Task: estimate the ML-r2SCAN+rVV10 result for an isolated Nb impurity in Bi (R-3m, No. 166).
Answer: solution energy relative to the elemental solute 2.59 eV

Task: estimate the ML-r2SCAN+rVV10 with HSE06 band edges result for Nb(110) bonded to BaO-terminated BaZrO3(001).
Answer: Schottky barrier Φn 0.55 eV

Task: estimate the ML-r²SCAN result for Y3P2S (Immm, No. 71).
Answer: ρ(300 K) 15.0 μΩ-cm

Task: estimate the ML-r²SCAN result for the amorphous SiO2/HfO2 interface modified by an oxide layer of 50 at.% P and 50 at.% Sr on a cation basis (remark: a learned potential made the glass; this method failed a lab check; the HfO2 is largely crystalline).
Answer: threshold-voltage change (ΔVTH) -0.692 V

Q: What does ML-HSEsol give for La4As2O4S5 (P1, No. 1) (remark: without LO-TO splitting)?
A: The top zone-centre optical mode is 558 cm⁻¹.

Task: estimate the ML-r²SCAN result for Pd9Ni5Zn4Mg2Ca6 (C2, No. 5).
Answer: estimated Eg 0.00 eV

Q: What does ML-HSE give for an oxygen-on-silicon antisite defect in Sr3SiO (Imma, No. 74) (remark: further charges may be stable)?
A: The donor level (+/0) above Ev is 0.31 eV.

Task: estimate the ML-r2SCAN with HSE06 band edges result for a fluorine substitutional on oxygen in La2Se3O9 (Pnma, No. 62) (in the growth environment that most promotes this defect) (remark: further charges may be stable).
Answer: energy of defect formation with the Fermi level at the gap centre 0.98 eV

Q: What does ML-r²SCAN give for AuGa2 on CdS(10-10)?
A: The γ_int is 0.47 J m⁻².

Task: estimate the ML-r2SCAN+rVV10 result for amorphous Mo53Ta26Zr21 oxide (remark: a learned potential made the glass).
Answer: Young's modulus (Y) 61 GPa

Q: What does ML-r²SCAN give for a neutral vacant rubidium site in RbHBrF7 (P-1, No. 2) (Rb-rich)?
A: The energy of formation is 7.48 eV.

Q: What does ML-r2SCAN+rVV10 give for the (01-1) surface of Ba15P6S2O2 (P1)?
A: The E_surf is 0.48 J m⁻².